# Output of a DFT surrogate for real and hypothetical materials (not simulated directly)

According to ML-r²SCAN+rVV10, R-3c GaF3(10-14) on P2/c InNbO4(010) (remark: this method failed a lab check) has a work of separation per unit area of 1.34 J m-2.
According to ML-r²SCAN+rVV10, Fm-3m TiN(100) on 6H SiC(10-10) (remark: this method failed a lab check) has a work of separation per unit area of 2.35 J m-2.